Estimates for ideal, clean interfaces

crystal  method  remark  work of separation per unit area [J/m^2]
cubic KCl(100) with a hexagonal Nb₂AlC(0001) overlayer  estimated r2SCAN+rVV10  this method failed a lab check: work of separation  0.55
rhombohedral Al₆Ge₅(112̄0) with an orthorhombic BaCu₄S₃(010) overlayer  estimated r2SCAN+rVV10  -  0.82
hexagonal AgAlO₂(101̄0) with a tetragonal InGaAs₂(100) [zincblende (110)] overlayer  estimated r2SCAN+rVV10  -  0.68
Fm-3m HfN(100) on P-3m1 CaMg2As2(0001)  estimated r2SCAN+rVV10  this method failed a lab check: work of separation  0.96
cubic PtSn₂(111) with a cubic MgAg(100) overlayer  estimated r2SCAN+rVV10  -  1.47
Pmn21 Ag3AsS4(110) on P21/c Ba3P14(010)  estimated r2SCAN+rVV10  -  0.67
P63/mmc Ru(10-10) on R-3m LiPb(11-20)  estimated r2SCAN+rVV10  -  2.66
hexagonal MnAs(101̄0) with a cubic LaNi₂(100) overlayer  estimated r2SCAN+rVV10  -  2.39
hexagonal NbSe₂(0001) with a hexagonal Cd(101̄0) overlayer  estimated r2SCAN+rVV10  -  0.85
cubic LiCl(100) with a hexagonal NbGe₂(0001) overlayer  estimated r2SCAN+rVV10  this method failed a lab check: work of separation  0.57
cubic TiNiSn(110) with a hexagonal Co(101̄0) overlayer  estimated r2SCAN+rVV10  this method failed a lab check: work of separation  3.71
cubic RbBr(100) with a cubic Ca₃SnO(100) overlayer  estimated r2SCAN+rVV10  -  0.38